Within ML-r2SCAN shifted to the HSE06 gap with spin–orbit coupling, Fr2NaAlP2 (Ibam) is found to have a refractive index at 589 nm (along c) of 3.13. Within ML-r2SCAN shifted to the HSE06 gap, Ca2TiO4 (Fddd) is found to have a refractive index at 589 nm (along c) of 1.89. Li5Br4F (R3m) was studied in ML-r2SCAN+rVV10 shifted to the HSE06 gap, where its refractive index at 589 nm (along c) equals 1.65. Within ML-r2SCAN shifted to the HSE06 gap, Ca4Mn3F15 (I222) is found to have a refractive index at 589 nm (along c) of 1.54. Within ML-r2SCAN+U shifted to the HSE06 gap, Li17VTc2O14 (R-3) is found to have a refractive index at 589 nm (along c) of 1.95. C4H6HgO8 (I41/a) was studied in ML-r2SCAN+rVV10 shifted to the HSE06 gap, where its refractive index at 589 nm (along c) equals 1.66. NaAgCe2S4 (Imma) was studied in ML-r2SCAN shifted to the HSE06 gap, where its refractive index at 589 nm (along c) equals 2.39. AuSnPSe3 (P-1) was studied in ML-r2SCAN+rVV10 shifted to the HSE06 gap, where its refractive index at 589 nm (along c) equals 4.00. Within ML-r2SCAN+U shifted to the HSE06 gap, Cu2Ni2O5 (Pna21) is found to have a refractive index at 589 nm (along c) of 3.60. Ta2Fe2Ge2WO14 (P4mm) was studied in ML-r2SCAN shifted to the HSE06 gap, where its refractive index at 589 nm (along c) equals 2.36. sodium orthotitanate (Cmcm) was studied in ML-r2SCAN shifted to the HSE06 gap, where its refractive index at 589 nm (along c) equals 1.68. Within ML-r2SCAN shifted to the HSE06 gap, silicon monoxide (P41212) is found to have a refractive index at 589 nm (along c) of 2.16. Within ML-r2SCAN+rVV10 shifted to the HSE06 gap, Rb2P2S6 (Immm) is found to have a refractive index at 589 nm (along c) of 2.22. Within ML-r2SCAN shifted to the HSE06 gap, CdThSe3 (Cmcm) is found to have a refractive index at 589 nm (along c) of 3.31. Within ML-r2SCAN+rVV10 shifted to the HSE06 gap, ordered Rb0.5Na0.5AlBr4 (R-3) is found to have a refractive index at 589 nm (along c) of 1.77. Within ML-r2SCAN+rVV10 shifted to the HSE06 gap, CaTe2 (I4/mcm) is found to have a refractive index at 589 nm (along c) of 2.97. Within ML-r2SCAN shifted to the HSE06 gap, Cs7Ag8PF48 (C2221) is found to have a refractive index at 589 nm (along c) of 1.87. Within ML-r2SCAN shifted to the HSE06 gap, Na2UF8 (I4/mmm) is found to have a refractive index at 589 nm (along c) of 1.60. Within ML-r2SCAN shifted to the HSE06 gap, yttrium oxytungstate (Pnnm) is found to have a refractive index at 589 nm (along c) of 2.10. Ba2AlAmO5 (P21) was studied in ML-r2SCAN shifted to the HSE06 gap with spin–orbit coupling, where its refractive index at 589 nm (along c) equals 2.00. Within ML-r2SCAN+rVV10 shifted to the HSE06 gap, Ca(NH2)I (Pmma) is found to have a refractive index at 589 nm (along c) of 1.87. Within ML-r2SCAN shifted to the HSE06 gap, CaSnO3 (Pnma) is found to have a refractive index at 589 nm (along c) of 1.96. Within ML-r2SCAN+rVV10 shifted to the HSE06 gap, HgNbSnBr6 (P312) is found to have a refractive index at 589 nm (along c) of 2.34. Within ML-r2SCAN+rVV10 shifted to the HSE06 gap, C8H12NNaO10 (P-1) is found to have a refractive index at 589 nm (along c) of 1.76. GdMoO4 (I41/a) was studied in ML-r2SCAN+U shifted to the HSE06 gap, where its refractive index at 589 nm (along c) equals 2.32. Within ML-r2SCAN shifted to the HSE06 gap with spin–orbit coupling, LiTlBr4 (I-4) is found to have a refractive index at 589 nm (along c) of 2.17. Within ML-r2SCAN shifted to the HSE06 gap, BaCdO2 (P3121) is found to have a refractive index at 589 nm (along c) of 2.03. ordered ErI0.6Br0.4O (Pmmn) was studied in ML-r2SCAN+rVV10 shifted to the HSE06 gap, where its refractive index at 589 nm (along c) equals 2.04. zinc uranate (Cmmm) was studied in ML-r2SCAN shifted to the HSE06 gap, where its refractive index at 589 nm (along c) equals 2.33. Within ML-r2SCAN shifted to the HSE06 gap with spin–orbit coupling, LiBaCeTe3 (Cmcm) is found to have a refractive index at 589 nm (along c) of 2.62. Within ML-r2SCAN+rVV10 shifted to the HSE06 gap, BaBi2Te4 (Cc) is found to have a refractive index at 589 nm (along c) of 5.22. Within ML-r2SCAN shifted to the HSE06 gap with spin–orbit coupling, ordered Al0.5Ga0.5Bi3Te6 (Pmna) is found to have a refractive index at 589 nm (along c) of 4.77.